Machine-learning estimates, not calculations

* hexagonal GaN, complex of an interstitial chlorine atom and substitutional carbon on the nitrogen site: ML-DFT-HSE06 binding energy of the complex for C_N^{•••} + Cl_i^{•} ⇌ (C_N-Cl_i)^{••••} (positive means attraction) 0.95 eV
* 3C-SiC, diffusion of the S_C-V_C complex, charge state +2: ML-predicted DFT-r2SCAN migration barrier 4.6 eV
* monoclinic HfO2 [P2_1/c], complex of a native oxygen interstitial and an interstitial iron atom: ML-predicted DFT-HSE06 binding energy of the complex for Fe_i^{•} + O_i′′ ⇌ (Fe_i-O_i)′ (positive means attraction) 0.88 eV